Surrogate-model predictions (not simulated directly).

Calculations on triclinic CsTiSe₂S in P1̄ with ML-DFT-r2SCAN yield an average lattice thermal conductivity κ_L at 300 K without isotope scattering (Boltzmann transport equation, r2SCAN) of 0.84 W/(m·K). Calculations on hexagonal ZrHg₃ in P6₃/mmc with ML-DFT-r2SCAN (remark: without LO-TO splitting) yield a maximum zone-center phonon frequency (no LO-TO splitting) of 158 cm^-1. With ML-r²SCAN+D4, we obtain for a (010)-oriented surface of orthorhombic phosphorus sesquisulfide (P₄S₃) in Pnma an ionization potential of 6.36 eV. With ML-DFT-r2SCAN, we obtain for the (10-10) surface of Mg2NiTeO6 in R-3 an ionization potential of 5.85 eV.